Surrogate-model predictions for known or invented materials (not simulated directly):

- a-SiO0.8N0.8 gate dielectric on InGaAs2: ML-r²SCAN with hybrid band edges (remark: a learned potential made the glass; this method failed a lab check) conduction band offset (Si1O0.8N0.8 relative to InGaAs2) 3.76 eV
- film of Al(100) on Ca2Ge(011): ML-r²SCAN+rVV10 with HSE06 band edges (remark: this method failed a lab check) n-type Schottky barrier 0.51 eV
- monoclinic Ba3InO6 (P2_1/c), (010) surface plane: ML-DFT-r2SCAN γ_surf 0.56 J m-2
- KMgF3 (Pm-3m): ML-DFT-r2SCAN shear elastic modulus 53 GPa
- monoclinic GaMoO2 (C2/m): ML-DFT-HSE06 predicted bandgap energy 0.00 eV
- orthorhombic BaSr2Au8Sn3 (Pnnm): ML-DFT-r2SCAN shear elastic modulus 20.9 GPa
- TiSi2(001) (Cmcm)/Fe(110): ML-r²SCAN+rVV10 (remark: this method failed a lab check) work of separation W_sep 4.10 J m-2
- monoclinic KCrO3Br (P2_1/c): ML-DFT-r2SCAN compression modulus 14.0 GPa